Machine-learning estimates, not calculations

formula  theory  remark  work of separation [J/m2]
tetragonal Mo2B(101)/tetragonal TaO2(110)  ML-r2SCAN+rVV10  -  2.48
L12 ScRh3(110)/cubic K2O(111)  ML-r2SCAN+rVV10  this method failed a lab check: work of separation  1.08